Estimated by a model fitted to DFT

[estimated r2SCAN+rVV10] Zn₂SnO₄(001) [spinel (100)] on top of ZnTe(100): work of separation = 1.33 J/m²
[estimated r2SCAN+rVV10] P63/mmc MnSb(10-10) on C2/m NiPS3(001) (remark: this method failed a lab check: work of separation): work of separation = 0.39 J/m²
[estimated r2SCAN+rVV10] Os(0001)/Mo-terminated A15-type Mo₃Si(110) (remark: this method has passed no lab check, and failed one on pairs that react): work of separation = 5.29 J/m²
[estimated r2SCAN+rVV10] Pm-3m KMgF3(110) on Fd-3m Ge(100): work of separation = 0.56 J/m²
[estimated r2SCAN+rVV10] BaH₂(001) on top of Cs₂Se₃(110): work of separation = 0.47 J/m²
[estimated r2SCAN+rVV10] Rh(110) on top of Pt(110): work of separation = 5.72 J/m²
[estimated r2SCAN+rVV10] β-Co(111) on top of TiAlN₂(001) [rock salt (100)]: work of separation = 2.96 J/m²
[estimated r2SCAN+rVV10] K(100) on top of ZnO(101̄0) (remark: this method failed a lab check: work of separation): work of separation = 0.86 J/m²
[estimated r2SCAN+rVV10] FePd(101) on top of V₃B₂(100): work of separation = 4.37 J/m²
[estimated r2SCAN+rVV10] Mo₃B₂(100) on top of SrS(100) (remark: this method failed a lab check: work of separation): work of separation = 1.62 J/m²
[estimated r2SCAN+rVV10] TmIn₃(111) on top of Ru(0001): work of separation = 3.27 J/m²
[estimated r2SCAN+rVV10] NbP(101) on top of BiInO₃(010) (remark: this method failed a lab check: work of separation): work of separation = 2.38 J/m²